Estimates, from a fitted model

Caption: ScPu2Al4 unit cell. ML-estimated atomic volume Ω: 20.5 Å³.